{"compound": "ReWTa2TiSi4C3", "space_group": "P3m1", "method": "ML-r²SCAN", "estimated band gap E_g [eV]": 0.00}